formula & functional & remark & threshold-voltage change (ΔV_TH) [V] \\
\hline
amorphous SiO2/HfO2 with an oxide layer of 50% Mg and 50% Y & ML-r2SCAN meta-GGA & a learned potential made the glass; this method failed a lab check; the HfO2 is largely crystalline & -0.371 \\
amorphous SiO2/HfO2 gate stack with 75% Sc–25% Sr oxide dipole layer & ML-r2SCAN meta-GGA & a learned potential made the glass; this method failed a lab check; the HfO2 is largely crystalline & -0.453 \\
amorphous SiO2/HfO2 gate stack with 3.6×10¹⁴ cations/cm² in its PaO_x dipole layer & ML-r2SCAN meta-GGA & a learned potential made the glass; this method failed a lab check; the HfO2 is largely crystalline & -0.213 \\
amorphous SiO2/HfO2 gate stack with 75% Ag–25% Nb oxide dipole layer & ML-r2SCAN meta-GGA & a learned potential made the glass; this method failed a lab check; the HfO2 is largely crystalline & -0.860 \\
amorphous SiO2/HfO2 gate stack with 75% Ac–25% Po oxide dipole layer & ML-r2SCAN meta-GGA & a learned potential made the glass; this method failed a lab check; the HfO2 is largely crystalline & -0.877 \\
amorphous SiO2/HfO2 gate stack with 75% Zr–25% Dy oxide dipole layer & ML-r2SCAN meta-GGA & a learned potential made the glass; this method failed a lab check; the HfO2 is largely crystalline & -0.156 \\
amorphous SiO2/HfO2 gate stack with 75% Sc–25% Al oxide dipole layer & ML-r2SCAN meta-GGA & a learned potential made the glass; this method failed a lab check; the HfO2 is largely crystalline & -0.073 \\
amorphous SiO2/HfO2 with a mixed-oxide dipole layer (50% Mg, 50% Zr, 10.9×10¹⁴ cations/cm²) & ML-r2SCAN meta-GGA & a learned potential made the glass; this method failed a lab check; the HfO2 is largely crystalline & -0.186 \\
amorphous SiO2/HfO2 gate stack with 75% Ba–25% Li oxide dipole layer & ML-r2SCAN meta-GGA & a learned potential made the glass; this method failed a lab check; the HfO2 is largely crystalline & -1.304 \\
amorphous SiO2/HfO2 gate stack with 75% Mo–25% Ra oxide dipole layer & ML-r2SCAN meta-GGA & a learned potential made the glass; this method failed a lab check; the HfO2 is largely crystalline & -0.674 \\
amorphous SiO2/HfO2 gate stack with 75% Tc–25% Ge oxide dipole layer & ML-r2SCAN meta-GGA & a learned potential made the glass; this method failed a lab check; the HfO2 is largely crystalline & -0.160 \\
amorphous SiO2/HfO2 gate stack with 75% Po–25% Sr oxide dipole layer & ML-r2SCAN meta-GGA & a learned potential made the glass; this method failed a lab check; the HfO2 is largely crystalline & -0.943 \\
amorphous SiO2/HfO2 with an oxide layer of 75% Tl and 25% Ta & ML-r2SCAN meta-GGA & a learned potential made the glass; this method failed a lab check; the HfO2 is largely crystalline & -0.969 \\
amorphous SiO2/HfO2 gate stack with 50% Sc–50% Si oxide dipole layer & ML-r2SCAN meta-GGA & a learned potential made the glass; this method failed a lab check; the HfO2 is largely crystalline & -0.147 \\
amorphous SiO2/HfO2 gate stack with 75% Mg–25% W oxide dipole layer & ML-r2SCAN meta-GGA & a learned potential made the glass; this method failed a lab check; the HfO2 is largely crystalline & -0.258 \\
amorphous SiO2/HfO2 gate stack with 75% Bi–25% Ce oxide dipole layer & ML-r2SCAN meta-GGA & a learned potential made the glass; this method failed a lab check; the HfO2 is largely crystalline & -0.640 \\